Learned estimates of DFT results for possibly hypothetical materials (not first-principles results).

When Ba2GeS2Te2 (space group P21/m) (at 300 K) is calculated with ML-r2SCAN+rVV10, the heat-carrier mean free path (median) is 22.4 nm. We ran ML-r2SCAN meta-GGA on InOPSr (space group P63mc) (at 300 K) and found that its heat-carrier mean free path (median) is 35.8 nm. We ran ML-r2SCAN meta-GGA on CrIO8Sc2 (space group P21) (at 300 K) and found that its heat-carrier mean free path (median) is 50 nm. We ran ML-r2SCAN meta-GGA on Sr2Cu2GaF12 (space group P-1) (at 300 K) and found that its heat-carrier mean free path (median) is 7.1 nm. We ran ML-r2SCAN meta-GGA on CaLa3Mn2O5Se2 (space group I-4m2) (at 300 K) and found that its heat-carrier mean free path (median) is 11.0 nm. We ran ML-r2SCAN+U on As2MgMn2O8 (space group Amm2) (at 300 K) and found that its heat-carrier mean free path (median) is 13.8 nm. We ran ML-r2SCAN meta-GGA on ClMgO3Se (space group Pnma) (at 300 K) and found that its heat-carrier mean free path (median) is 15.7 nm. We ran ML-r2SCAN meta-GGA on GaPTeZn (space group R3m) (at 300 K) and found that its heat-carrier mean free path (median) is 160 nm. We ran ML-r2SCAN meta-GGA on As8BaF8Ra7Zn8 (space group P1) (at 300 K) and found that its heat-carrier mean free path (median) is 26.4 nm. When Hg2Mo2O7 (space group P-1) (at 300 K) is calculated with ML-r2SCAN meta-GGA, the heat-carrier mean free path (median) is 9.5 nm. We ran ML-r2SCAN meta-GGA on BaBi2HfO6 (space group R3) (at 300 K) and found that its heat-carrier mean free path (median) is 10.8 nm. When Al6F33Ga3Li2 (space group R-3m) (at 300 K) is calculated with ML-r2SCAN meta-GGA, the heat-carrier mean free path (median) is 10.9 nm. When CDy2O6Pd (space group P21/c) (at 300 K) is calculated with ML-r2SCAN+U, the heat-carrier mean free path (median) is 31.0 nm. We ran ML-r2SCAN+rVV10 on Ag3S4Ta (space group P-43m) (at 300 K) and found that its heat-carrier mean free path (median) is 56 nm. When GeS12Se4Si7 (space group Cccm) (at 300 K) is calculated with ML-r2SCAN+rVV10, the heat-carrier mean free path (median) is 25.8 nm. When Ac3CuS7Si (space group P63) (at 300 K) is calculated with ML-r2SCAN meta-GGA, the heat-carrier mean free path (median) is 55 nm. When LuTe3Y (space group C2) (at 300 K) is calculated with ML-r2SCAN+rVV10, the heat-carrier mean free path (median) is 47 nm. When Li4VIn2BiO12 (space group C2/c) (at 300 K) is calculated with ML-r2SCAN meta-GGA, the heat-carrier mean free path (median) is 24.9 nm. We ran ML-r2SCAN meta-GGA on GeHg2P4Si (space group I-4) (at 300 K) and found that its heat-carrier mean free path (median) is 104 nm. When F3OSb (space group P212121) (at 300 K) is calculated with ML-r2SCAN meta-GGA, the heat-carrier mean free path (median) is 13.4 nm. We ran ML-r2SCAN+U on CoCuF5 (space group C2/c) (at 300 K) and found that its heat-carrier mean free path (median) is 3.54 nm. We ran ML-r2SCAN+rVV10 on Al2OSe2 (space group C2/m) (at 300 K) and found that its heat-carrier mean free path (median) is 45 nm. We ran ML-r2SCAN+rVV10 on BrCl3Pa (space group P6mm) (at 300 K) and found that its heat-carrier mean free path (median) is 13.8 nm. We ran ML-r2SCAN meta-GGA on aluminum orthoborate (space group Pnma) (at 300 K) and found that its heat-carrier mean free path (median) is 41 nm. We ran ML-r2SCAN+rVV10 on Li2S2Sr (space group I41/amd) (at 300 K) and found that its heat-carrier mean free path (median) is 31.6 nm. When BF12Tl7 (space group R3) (at 300 K) is calculated with ML-r2SCAN meta-GGA, the heat-carrier mean free path (median) is 4.6 nm. When SrMn4O8 (space group C2/m) (at 300 K) is calculated with ML-r2SCAN+U, the heat-carrier mean free path (median) is 18.4 nm. We ran ML-r2SCAN meta-GGA on Gd2O12S3 (space group C2/c) (at 300 K) and found that its heat-carrier mean free path (median) is 12.5 nm. When FrCdCl3 (space group Pnma) (at 300 K) is calculated with ML-r2SCAN+rVV10, the heat-carrier mean free path (median) is 12.8 nm. When Al2Cl9In (space group P321) (at 300 K) is calculated with ML-r2SCAN meta-GGA, the heat-carrier mean free path (median) is 14.1 nm. We ran ML-r2SCAN meta-GGA on Hf3BeSiAg6Se4S8 (space group Pmn21) (at 300 K) and found that its heat-carrier mean free path (median) is 5.0 nm. We ran ML-r2SCAN meta-GGA on AgHgScSe3 (space group P21/m) (at 300 K) and found that its heat-carrier mean free path (median) is 5.9 nm.